Machine-learning estimates, not calculations

With surrogate r²SCAN+rVV10, we obtain for fcc Cu(110) on top of fcc Ac(111) a work of separation of 2.8 J/m2.